| crystal | space group | system | functional | remark | (+/0) defect level above the top of the valence band [eV] |
|---|---|---|---|---|---|
| MgRh2O4 | Fd-3m, No. 227 | Al-for-Mg substitution | ML-DD-RSH-CAM | further charges may be stable | 3.43 |
| In2AsP | P-4m2, No. 115 | P-on-In antisite defect | ML-r2SCAN+rVV10 with HSE06 band edges | further charges may be stable | 0.82 |
| Zn2SiS2 | Imm2, No. 44 | Cl-for-S substitution | ML-hybrid DFT (HSE06) | further charges may be stable | 1.94 |
| RbCu2VS4 | Ama2, No. 40 | Ca-for-Rb substitution | ML-r2SCAN with HSE06 band edges | further charges may be stable | 1.37 |
| Sc3Cu3Sb4 | I-43d, No. 220 | Sb monovacancy | ML-hybrid DFT (HSE06) | further charges may be stable | 0.47 |
| CaGeO3 | P-1 | Li on Ca's site | ML-DD-RSH-CAM | further charges may be stable | 2.28 |
| Ga2O3 | C2/m, No. 12 | Mn-for-Ga substitution | ML-DFT (r2SCAN) | further charges may be stable | 2.24 |
| LiZn2InSe4 | I-42m, No. 121 | Zn-on-Li antisite defect | ML-hybrid DFT (HSE06) | further charges may be stable | 2.38 |
| SrZrO3 | I4/mcm, No. 140 | O monovacancy | ML-DD-RSH-CAM | further charges may be stable | 5.36 |
| LaTaO4 | P2_1/c, No. 14 | Zr-for-La substitution | ML-r2SCAN with HSE06 band edges | further charges may be stable | 4.62 |
| K4NpO5 | P-1, No. 2 | O-on-K antisite defect | ML-DD-RSH-CAM | further charges may be stable | 2.11 |
| RbY2AsTe2 | P6_3/mmc, No. 194 | S-for-As substitution | ML-hybrid DFT (HSE06) | further charges may be stable | 1.08 |
| H17C15N13 | R-3, No. 148 | Zr-for-H substitution | ML-hybrid DFT (HSE06) | further charges may be stable | 2.90 |
| BaGaF5 | P212121 | Te on F's site | ML-r2SCAN with HSE06 band edges | further charges may be stable | 3.90 |
| CaTiGeS5 | C2/c, No. 15 | H interstitial defect | ML-hybrid DFT (HSE06) | further charges may be stable | 1.47 |
| AlAs | F-43m, No. 216 | As-on-Al antisite defect | ML-r2SCAN+rVV10 with HSE06 band edges | further charges may be stable | 1.08 |
| Na2AgPS4 | Pmn2_1, No. 31 | Mg-for-Ag substitution | ML-r2SCAN with HSE06 band edges | further charges may be stable | 2.62 |
| ZrSiO4 | I4_1/a, No. 88 | F-for-O substitution | ML-r2SCAN with HSE06 band edges | further charges may be stable | 4.92 |
| BeSiAs2 | I-42d, No. 122 | As monovacancy | ML-r2SCAN+rVV10 with HSE06 band edges | further charges may be stable | 0.60 |
| LiAuF4 | C2/c, No. 15 | Te-for-F substitution | ML-DD-RSH-CAM | further charges may be stable | 3.86 |
| GeZrO4 | P-4m2, No. 115 | Ge self-interstitial | ML-DD-RSH-CAM | further charges may be stable | 5.07 |
| PbO2 | C2/m, No. 12 | Nb-for-Pb substitution | ML-hybrid DFT (HSE06) | further charges may be stable | 1.04 |
| Mg2SiO4 | Imma | F on O's site | ML-r2SCAN with HSE06 band edges | further charges may be stable | 6.36 |
| Na10Si4O13 | P-1, No. 2 | Nb-for-Si substitution | ML-hybrid DFT (HSE06) | further charges may be stable | 3.92 |